Estimated by a model fitted to DFT

Formula & Space group & Case & Functional & Remark & Result \\
\hline
HfO2 & Pca21 & Si on O's site next to interstitial Fe & ML-estimated HSE & shallow levels aren't counted & transition level above valence band (-1/-2) 4.21 eV \\
N$_{2}$OSi$_{2}$ & Cmc2$_{1}$ & K in an interstitial position adjacent to vanadium in an interstitial position & surrogate HSE & shallow levels aren't counted & transition level above valence band (0/-1) 6.16 eV \\
CuAu-type As$_{2}$GaIn & - & Hf-vacancy pair (Hf$_{\mathrm{Ga}}$–Va$_{\mathrm{Ga}}$), an ordered alloy & ML-HSE & - & binding energy (positive if they attract) (Hf_Ga(+1) + v_Ga(-2) → Hf_Ga–v_Ga(-1)) 0.76 eV \\
GaN & P63mc & Cr migration by the interstitial mechanism, wurtzite, charge +2 & surrogate r²SCAN & - & migration barrier 1.46 eV \\
4H-CSi & - & Ba-vacancy pair (Ba$_{\mathrm{Si}}$–Va$_{\mathrm{C}}$) & surrogate HSE & - & binding energy (positive if they attract) (Ba_Si(-1) + v_C(+2) → Ba_Si–v_C(+1)) 4.91 eV \\
Ge & - & N-N pair (N$_{\mathrm{Ge}}$–N$_{\mathrm{i}}$) & ML-predicted HSE & - & binding energy (positive if they attract) (between neutral defects) 2.08 eV \\
zircon-type O$_{4}$SiZr & - & In diffusing interstitially, q = +1 & estimated r²SCAN & - & migration barrier 0.16 eV \\
InGaZnO4 & P2/m & Na on In's site next to Ti on Zn's site, an ordered alloy & estimated HSE & - & binding energy (positive if they attract) (between neutral defects) 5.87 eV \\
zinc-blende GeSi & - & Ag-Na pair (Ag$_{\mathrm{Si}}$–Na$_{\mathrm{i}}$), an ordered alloy & ML-HSE & shallow levels aren't counted & transition level above valence band (+1/0) 0.1 eV \\
diamond cubic Si & Fd-3m & interstitial Cu next to interstitial Ni & ML-HSE & - & binding energy (positive if they attract) (between neutral defects) 0.18 eV \\
molybdenite (MoS$_{2}$) & P6$_{3}$/mmc & In-Re pair (In$_{\mathrm{Mo}}$–Re$_{\mathrm{Mo}}$) & ML-HSE & - & binding energy (positive if they attract) (between neutral defects) 1.43 eV \\
rutile GeO$_{2}$ & - & Ge-vacancy-assisted migration of Ge-site Ca, q = -6 & ML-estimated r²SCAN & - & migration barrier 2.46 eV \\
rutile O$_{2}$Sn & - & F-P pair (F$_{\mathrm{O}}$–P$_{\mathrm{O}}$) & surrogate HSE & shallow levels aren't counted & transition level above valence band (+1/0) 1.75 eV \\
bixbyite In$_{2}$O$_{3}$ & Ia-3 & Be-Zn pair (Be$_{\mathrm{In}}$–Zn$_{\mathrm{In}}$) & estimated HSE & shallow levels aren't counted & transition level above valence band (+2/+1) 0.3 eV \\
aluminum nitride AlN & - & Mg-Te pair (Mg$_{\mathrm{Al}}$–Te$_{\mathrm{N}}$) & ML-HSE & - & binding energy (positive if they attract) (Mg_Al(-1) + Te_N(+1) → Mg_Al–Te_N(0)) 0.86 eV \\
bixbyite O$_{3}$Sc$_{2}$ & - & Mg-vacancy pair (Mg$_{\mathrm{Sc}}$–Va$_{\mathrm{Sc}}$) & estimated HSE & - & binding energy (positive if they attract) (Fermi level at mid-gap) -0.64 eV \\